Estimates for ideal, clean interfaces

Calculations on the tetragonal Nb₅Si₃(100)/cubic Al(111) interface with ML-estimated r2SCAN+rVV10 yield an interfacial work of separation of 3.51 J/m2. With ML-estimated r2SCAN+rVV10, we obtain for Pnma CoB(001) on Fd-3m NdMg2(111) an interfacial work of separation of 3.52 J/m2. With ML-estimated r2SCAN+rVV10, we obtain for the orthorhombic Pb₃O₄(110)/rhombohedral KHoS₂(0001) interface an interfacial work of separation of 0.47 J/m2. With ML-estimated r2SCAN+rVV10, we obtain for the orthorhombic SrSn(010)/cubic Ir(100) interface an interfacial work of separation of 2.69 J/m2. Calculations on the cubic Pb(100)/cubic NbIr₃(100) interface with ML-estimated r2SCAN+rVV10 yield an interfacial work of separation of 3.05 J/m2. Calculations on the cubic Ir₂P(110)/hexagonal Ru(10-11) interface with ML-estimated r2SCAN+rVV10 yield an interfacial work of separation of 4.74 J/m2. With ML-estimated r2SCAN+rVV10, we obtain for Pm-3m NdCd(111) on R-3m PdCoO2(0001) an interfacial work of separation of 4.43 J/m2. Calculations on the hexagonal ThIr₅(10-10)/rhombohedral InF₃(0001) interface with ML-estimated r2SCAN+rVV10 (remark: this method failed a lab check: work of separation) yield an interfacial work of separation of 2.21 J/m2. With ML-estimated r2SCAN+rVV10, we obtain for the hexagonal MoSe₂(0001)/orthorhombic GdScO₃(001) interface an interfacial work of separation of 0.42 J/m2. Calculations on Fm-3m PbF2(110) on Imma BaPbO3(100) with ML-estimated r2SCAN+rVV10 yield an interfacial work of separation of 0.74 J/m2. With ML-estimated r2SCAN+rVV10, we obtain for the hexagonal LaCu₂(10-11)/orthorhombic Cu₃Sn(001) interface an interfacial work of separation of 2.21 J/m2. With ML-estimated r2SCAN+rVV10, we obtain for the orthorhombic Ag₂GeS₃(110)/orthorhombic SnS(100) interface an interfacial work of separation of 0.31 J/m2. Calculations on the hexagonal TaS₂(0001)/cubic BeS(111)A interface with ML-estimated r2SCAN+rVV10 (remark: this method failed a lab check: work of separation) yield an interfacial work of separation of 0.7 J/m2. With ML-estimated r2SCAN+rVV10, we obtain for the cubic HoHg(110)/hexagonal Os(0001) interface an interfacial work of separation of 3.42 J/m2. Calculations on the tetragonal CuAl₂(101)/tetragonal CuBSe₂(110) interface with ML-estimated r2SCAN+rVV10 (remark: this method failed a lab check: work of separation) yield an interfacial work of separation of 1.13 J/m2. With ML-estimated r2SCAN+rVV10, we obtain for the tetragonal Ta₃B₂(100)/cubic RuTe₂(100) interface (remark: this method failed a lab check: work of separation) an interfacial work of separation of 2.53 J/m2. With ML-estimated r2SCAN+rVV10, we obtain for the tetragonal NbRu(101)/hexagonal Sc₂O₂S(0001) interface (remark: this method failed a lab check: work of separation) an interfacial work of separation of 1.88 J/m2. With ML-estimated r2SCAN+rVV10, we obtain for the cubic NiAl(111)/orthorhombic CaAg(001) interface an interfacial work of separation of 2.42 J/m2. With ML-estimated r2SCAN+rVV10, we obtain for Fd-3m YIr2(111) on Pm-3m PrMg(100) an interfacial work of separation of 3.33 J/m2. With ML-estimated r2SCAN+rVV10, we obtain for P21/m Pt6Si5(001) on Pm-3m LaPb3(111) an interfacial work of separation of 2.3 J/m2. Calculations on the hexagonal TaSi₂(0001)/cubic FeRh(111) interface with ML-estimated r2SCAN+rVV10 yield an interfacial work of separation of 3.96 J/m2. Calculations on the cubic La(111)/orthorhombic Cu₂MgSiS₄(010) interface with ML-estimated r2SCAN+rVV10 (remark: this method failed a lab check: work of separation) yield an interfacial work of separation of 1.41 J/m2. With ML-estimated r2SCAN+rVV10, we obtain for the cubic Cu(111)/hexagonal Ti₂GaN(0001) interface an interfacial work of separation of 4.29 J/m2. Calculations on P63/m Nb3Se4(10-10) on Pm-3n Mo3Si(100) with ML-estimated r2SCAN+rVV10 yield an interfacial work of separation of 2.28 J/m2. Calculations on Cu₃Au(111) on Ca-terminated CaSnO₃(010) (orthorhombic perovskite structure) with ML-estimated r2SCAN+rVV10 (remark: this method failed a lab check: a work of adhesion's change between two substrates) yield an interfacial work of separation of 0.96 J/m2. With ML-estimated r2SCAN+rVV10, we obtain for the rhombohedral Ti₈C₅(0001)/orthorhombic LaYO₃(110) interface (remark: this method failed a lab check: work of separation) an interfacial work of separation of 2.23 J/m2. With ML-estimated r2SCAN+rVV10, we obtain for P4132 Mo3Al2C(110) on P6422 TaSi2(10-10) an interfacial work of separation of 4.02 J/m2. With ML-estimated r2SCAN+rVV10, we obtain for the orthorhombic Ir₂Si(001)/orthorhombic V₂MoO₈(010) interface (remark: this method failed a lab check: work of separation) an interfacial work of separation of 1.95 J/m2. Calculations on the hexagonal Nb₂AlC(0001)/rhombohedral PtCoO₂(01-12) interface with ML-estimated r2SCAN+rVV10 yield an interfacial work of separation of 4.29 J/m2. With ML-estimated r2SCAN+rVV10, we obtain for the orthorhombic BaH₂(001)/cubic Li₂S(111) interface an interfacial work of separation of 0.83 J/m2. Calculations on the trigonal Ag₂BaS₂(0001)/tetragonal CuGaS₂(110) interface with ML-estimated r2SCAN+rVV10 yield an interfacial work of separation of 0.65 J/m2. With ML-estimated r2SCAN+rVV10, we obtain for the hexagonal Mg(10-10)/trigonal Ti₆O(10-10) interface an interfacial work of separation of 2.41 J/m2.